None of the values below was calculated or measured; each is a machine-learned estimate of what the named method would yield. Some random noise has been added.

Within surrogate HSE, the binding energy (positive if they attract) (between neutral defects) for the La_Si–Crᵢ pair in beta-silicon nitride comes to 6.5 eV.
As for Ni on Ge's site next to O on Si's site in zinc-blende SiGe (F-43m, an ordered alloy), the binding energy (positive if they attract) (between neutral defects) with surrogate HSE comes out at about 1.3 eV.
The short answer is that the surrogate r2SCAN+rVV10 interfacial work of separation for Nb(110) on Ta2C(01-11) with Mn at 12.6 atoms per nm² trapped beneath the film (remark: this method has passed no lab check, and failed one on pairs that react) is 5.0 J/m^2.
System: Ca on Ce's site next to Co on Ce's site in ceria (CeO2) (Fm-3m); functional: surrogate HSE; binding energy Eb (neutral pair from neutral constituents, > 0 is attractive): 0.0 eV.
Within surrogate r2SCAN+rVV10, the relaxed work of separation (impurity left on the energetically preferred surface) for the Ir(111)/GaN(10-10) interface after the addition of 4.1 atoms/nm² of Cr (remark: this method failed its lab check) comes to about 2.81 J/m^2.
Note on the O interstitial where Y (hcp) meets Si(111) (remark: an idealized interface): segregation energy per dopant atom with surrogate r²SCAN is -1.2 eV.
Q: What is the surrogate HSE E_bind (neutral pair from neutral constituents, positive = bound) for a Ru_Si-Ru_i pair in Si? A: 1.44 eV.
With the surrogate HSE functional, the binding energy (neutral pair from neutral constituents, > 0 is attractive) for W$_{Cd}$-Ga$_{Cd}$ in zinc-blende cadmium telluride (F$\bar{4}$3m, cubic) works out to 0.48 eV.
Note that the surrogate r²SCAN segregation energy per atom (most stable interface position minus a position inside the semiconductor) for an extra Ru atom between lattice sites where ZrCr2 meets Si(100) (remark: an idealized interface) is -2.44 eV.
This section concerns a Pd interstitial next to a Mn substitutional on Si in zinc-blende SiGe (ordered arrangement of the alloy atoms), whose pair binding energy (neutral pair from neutral constituents, > 0 is attractive) in surrogate HSE is 1.5 eV.
The entry for an oxygen monovacancy neighboring a boron interstitial defect in α-tin monoxide (P4/nmm, No. 129) records the surrogate HSE pair binding energy (isolated defects minus complex) for neutral defects as about 0.19 eV.
